Predictions of a model fitted to DFT for materials that may not exist

compound  space group  method  remark  result
PbCu2TeSe2  Imm2  ML-r2SCAN meta-GGA  -  formation energy per atom -0.2 eV per atom
CaNi2IrGa4  R-3m  ML-r2SCAN meta-GGA  -  formation energy per atom -0.4 eV per atom
amorphous As27Sb22Si14S29Te8  -  an ML model of a learned potential  -  density 3.9 g cm⁻³
P42/mnm RuO2(110)/I4/m Hf5Te4(100) junction  -  ML-r²SCAN+rVV10  this method failed a lab check  interfacial work of separation 2.4 J/m2